ML-PBEsol gives Ba2PdGa7 [Cm] a shear modulus of 29 GPa.
ML-r2SCAN+rVV10 predicts that Fr2Sr2BiSb [P4mm] has a mean electron effective mass of 0.19 m_e.
ML-r2SCAN predicts that the (2-1-16) surface of AuAl(BO3)2 [R-3] (from the bulk band edges) has an ionization energy of 7.8 eV.
ML-r2SCAN with HSE06's shift gives amorphous Al40Hf39Ge13Si8 oxide (remark: a learned potential made the glass; this method failed a lab check) a predicted Tauc gap of 5.6 eV.
ML-r2SCAN+rVV10 gives a cubic LaN (100)/cubic AuZn (110) stack (remark: this method failed a lab check) a work of separation of 1.5 J/m².
ML-HSE06 gives KAlW2O8 [Ama2] an electronic permittivity of 2.8.
ML-r2SCAN+rVV10 with HSE06 band edges gives the trigonal CaZn2P2 (10-11)/chalcopyrite CuBS2 (101) interface, lattice match 2 a valence offset (film less substrate) of 0.8 eV.
ML-r2SCAN+U+rVV10 gives K2PuI4Br2 [C2/m] a mean electron effective mass of 14 m_e.
ML-r2SCAN gives Cs3NbO4 [Pmn21] an electronic permittivity of 2.8.
an ML model of the study of adsorption in HSE06+D4 (starting from r2SCAN's structures) gives Sc4TiP5(11-20) [P63/mmc] an adsorption energy of H by HSE06+D4 of -0.7 eV.
ML-r2SCAN+U gives Li4Ru7O12 [P-4c2] a bulk modulus of 158 GPa.
ML-r2SCAN+rVV10 with HSE06 band edges predicts that a zinc substitutional on antimony (Zn_Sb) in ordered In0.5Al0.5Sb [I-42d] (under the most favorable growth conditions for the defect) (remark: further charges may be stable) has a formation energy with Fermi level in mid gap of 1.9 eV.
an ML model of a dielectric-dependent hybrid + SOC gives BiGaO3/La0.5Y0.5Sc0.5Lu0.5O3 grown on PrScO3(001) (remark: this method failed a lab check) a hole barrier from the first layer into the second of 0.6 eV.
ML-r2SCAN predicts that amorphous W72Ti22Ir6 (remark: a learned potential made the glass; the modulus is about 15% above a fully relaxed glass's) has a Young's modulus of 191 GPa.
an ML model of a dielectric-dependent hybrid + SOC gives β-Al0.25In0.25Ga1.5O3/β-Al1.25Ga0.75O3 grown on β-Ga2O3(010) (remark: this method failed a lab check) a hole barrier from the first layer into the second of 0.1 eV.
ML-r2SCAN gives Zn2AlGa6 [P4/mmm] a predicted band gap of 0.0 eV.
ML-r2SCAN+rVV10 predicts that Dy3BeTaS7 [P63] has a shear modulus of 43 GPa.
ML-r2SCAN+rVV10 with HSE06 band edges predicts that a cubic TiRu (100) contact on cubic GaN (110) (remark: this method failed a lab check) has an electron barrier of 0.8 eV.
ML-HSE06 predicts that C14H18N4 [P-3m1] has a predicted band gap of 3.6 eV.
ML-r2SCAN with HSE06 band edges gives RhO2 on AlSb(001) (remark: this method failed a lab check) an electron barrier of 1.5 eV.
ML-r2SCAN predicts that Ca3Si3Ni11Os6 [I-43m] has a formation energy of -0.2 eV/atom.
ML-r2SCAN gives amorphous Co85Mg9Cr6 (remark: a learned potential made the glass; the modulus is about 15% above a fully relaxed glass's) a Young's modulus of 138 GPa.
ML-HSE06 gives NaBeInBr4 [P2] a predicted band gap of 4.2 eV.
ML-r2SCAN gives Ba5Pt2In [Immm] a plasma frequency of 2.1 eV.
ML-r2SCAN predicts that Mg5ZrAu4(101) [P4/mmm] has an adsorption energy of H2O by r2SCAN of -0.8 eV.
ML-r2SCAN gives the (101) surface of Dy4C3O12 [P-1] a surface energy of 0.8 J/m2.
ML-r2SCAN+rVV10 predicts that amorphous Si51Ti49 oxide (remark: a learned potential made the glass) has a density of 2.9 g/cm³.
an ML model of a dielectric-dependent hybrid + SOC predicts that CaTi0.5Ge0.5O3/PbSnO3 grown on CaTiO3(001) (remark: this method failed a lab check) has a hole barrier from the first layer into the second of -1.0 eV.
ML-r2SCAN gives Zr2SiN4 [P21/m] a static dielectric constant of 28.
an ML model of a dielectric-dependent hybrid + SOC predicts that β-In0.5Ga1.5O3/β-Al1.5In0.5O3 on β-Ga2O3(010) (remark: this method failed a lab check) has a hole barrier from the first layer into the second of 0.3 eV.
ML-r2SCAN+U and HSE06 predicts that Fe3MoO6 [R-3] has a static dielectric constant of 23.
ML-r2SCAN+D3 gives Ge0.09Se0.91 glass (remark: a learned potential made the glass) a predicted gap without tail states of 1.7 eV.